Surrogate-model predictions

formula & space group & system & functional & result \\
\hline
α-quartz SiO2 & - & Sn on Si's site next to a vacancy of Si & ML-estimated HSE06 & binding energy of the pair in charge state -1 2.68 eV \\
diamond cubic Si & - & interstitial Cl in the first coordination shell of the Pt-on-Si substitution & ML-predicted HSE06 & binding energy for Pt_Si(-1) + Cl_i(+1) → Pt_Si–Cl_i(0) 1.23 eV \\
germanium & - & Ga on the Ge sublattice and one Sb atom in place of a host Ge atom side by side & ML-predicted HSE06 & binding energy at E_F = mid-gap 0.44 eV \\
zinc-blende SiGe & - & Si_i defect next to a single O atom replacing Si, an ordered alloy & ML-HSE06 & stabilization energy of the pair in O_Si(0) + Si_i(0) → O_Si–Si_i(0) 2.96 eV \\
wurtzite AlN & - & Mn replacing an Al atom next to an extra, interstitial Na atom & surrogate HSE06 & binding energy (Fermi level at mid-gap) 0.87 eV \\
4H-SiC & P63mc & 1NN complex of N occupying one C site with interstitial Be & estimated HSE06 & binding energy (positive if they attract) (N_C(+1) + Be_i(0) → N_C–Be_i(+1)) 0.39 eV \\
2H-WS2 & P63/mmc & one Ti atom in place of a host W atom paired with As occupying one W site at nearest-neighbour distance & ML-estimated HSE06 & defect-pair binding energy for As_W(-1) + Ti_W(-2) → As_W–Ti_W(-3) -0.96 eV \\
c-BN & - & Ni-on-B substitution and a single As atom replacing N on neighbouring sites & surrogate HSE06 & binding energy with the Fermi level at mid-gap 0.62 eV \\
InGaZnO4 & P2/m & Lu_Zn substitutional defect paired with Nb at a site normally held by Zn at nearest-neighbour distance, an ordered alloy & ML-HSE06 & binding energy associated with Lu_Zn(+1) + Nb_Zn(+2) → Lu_Zn–Nb_Zn(+3) -0.44 eV \\
monoclinic HfO2 & - & B on Hf's site next to Mg on Hf's site & surrogate HSE06 & energy lowering upon pairing, B_Hf(-2) + Mg_Hf(-2) → B_Hf–Mg_Hf(-4) -0.4 eV \\
sapphire (Al2O3) & - & Si substituting for Al next to substitutional Si on the Al site & ML-predicted HSE06 & binding energy of the 0 complex 1.1 eV \\
wurtzite ZnO & P63mc & Ni on Zn's site next to interstitial Ni & ML-predicted HSE06 & binding energy (positive if they attract) (Ni_Zn(0) + Ni_i(+1) → Ni_Zn–Ni_i(+1)) 0.26 eV \\
wurtzite GaN & - & C-on-N substitution as a nearest neighbour of the Na_i defect & estimated HSE06 & neutral complex dissociation energy 3.06 eV \\
α-quartz GeO2 & - & P_Ge substitutional defect paired with a single Mn interstitial at nearest-neighbour distance & ML-predicted HSE06 & association energy for P_Ge(+1) + Mn_i(+1) → P_Ge–Mn_i(+2) -0.51 eV \\
Hf0.5Zr0.5O2 in hafnia's polar orthorhombic form, with Hf and Zr in alternate (001) planes & - & Ge_Zr-V_Zr complex & ML-estimated HSE06 & binding energy (positive if they attract) (Ge_Zr(0) + v_Zr(-4) → Ge_Zr–v_Zr(-4)) 0.69 eV \\
zinc-blende ZnS & - & single B atom replacing Zn paired with an interstitial Zn atom at nearest-neighbour distance & estimated HSE06 & binding energy of the complex formed via B_Zn(+1) + Zn_i(+2) → B_Zn–Zn_i(+3) -0.41 eV \\
HfSiO4 & I41/amd & vacancy of O next to interstitial vanadium (V, which isn't a vacancy) & ML-predicted HSE & E$_{b}$ for Vac$_\text{O}$[0] + vanadium$_\text{i}$[+] ⇌ (Vac$_\text{O}$–vanadium$_\text{i}$)[+] (energy cost of separating the pair) 1.54 eV \\
bixbyite In2O3 & - & Hf on In's site next to Ta on In's site & ML-HSE06 & binding energy (positive if they attract) (Hf_In(+1) + Ta_In(+2) → Hf_In–Ta_In(+3)) -0.58 eV \\
C & Fd-3m & F on C's site next to interstitial Fe & ML-predicted HSE06 & energy lowering upon pairing, F_C(-2) + Fe_i(0) → F_C–Fe_i(-2) 5.48 eV \\
cubic Y2O3 & Ia-3 & Hf on Y's site next to Se on O's site & ML-estimated HSE06 & binding energy with pair and constituents neutral 0.59 eV \\
rutile TiO2 & - & tin replacing a titanium atom next to a copper interstitial & ML-predicted HSE06 & binding energy for E_F pinned at the host's own trapped hole's level -0.01 eV \\
β-Ga2O3 & - & Li on Ga's site next to Sc on Ga's site & ML-estimated HSE06 & binding energy (positive if they attract) (Li_Ga(-2) + Sc_Ga(0) → Li_Ga–Sc_Ga(-2)) 0.12 eV \\
CaF2 & Fm-3m & nearest-neighbour configuration of an extra O atom between lattice sites and a single Zn atom replacing Ca & ML-HSE06 & E_B (neutral) 0.5 eV \\
monoclinic ZrO2 & - & interstitial Ni immediately neighbouring a vacancy left by a missing Zr atom & estimated HSE06 & energy gain upon v_Zr(-2) + Ni_i(+1) → v_Zr–Ni_i(-1) 4.06 eV \\